Machine-learning estimates (not calculations).

Within ML-r2SCAN, Ru6Zn2Ti9Gd6Ca6 [No. 119] is found to have an interband ε2 (5 eV) of 6.1.
In2Mn4Zr4B5 [No. 47] was studied in ML-r2SCAN, where its interband ε2 (5 eV) equals 10.
Within ML-r2SCAN, BaNi3Zn9 [C2/m] is found to have an interband ε2 (5 eV) of 5.3.
Within ML-r2SCAN, Al5InGd6 [No. 71] is found to have an interband ε2 (5 eV) of 5.3.
CuSrAsSb [No. 139] was studied in ML-r2SCAN, where its interband ε2 (5 eV) equals 8.1.
Co2Cu3AgTe12Ru2 [No. 63] was studied in ML-r2SCAN, where its interband ε2 (5 eV) equals 7.3.
Al4CuCa5 [No. 123] was studied in ML-r2SCAN, where its interband ε2 (5 eV) equals 3.6.
Bi4Fe3Sc2Ce4As [No. 127] was studied in ML-r2SCAN+rVV10, where its interband ε2 (5 eV) equals 10.
Ga2RhZr2 [No. 127] was studied in ML-r2SCAN, where its interband ε2 (5 eV) equals 9.
Within ML-r2SCAN, Pd4Ag3CaO12 [No. 204] is found to have an interband ε2 (5 eV) of 4.8.
Au2ZrAl [P4/mmm] was studied in ML-r2SCAN, where its interband ε2 (5 eV) equals 9.
Within ML-r2SCAN, Ru3CoCa2Si4 [No. 115] is found to have an interband ε2 (5 eV) of 6.7.
PdCu3Ge4 [P4/mmm] was studied in ML-r2SCAN, where its interband ε2 (5 eV) equals 7.4.
MoTaHf [No. 38] was studied in ML-r2SCAN, where its interband ε2 (5 eV) equals 12.
Rh2Cu3Mn2Sc5 [No. 8] was studied in ML-r2SCAN, where its interband ε2 (5 eV) equals 8.1.
Within ML-r2SCAN, Al2Fe3Cr3 [No. 160] is found to have an interband ε2 (5 eV) of 9.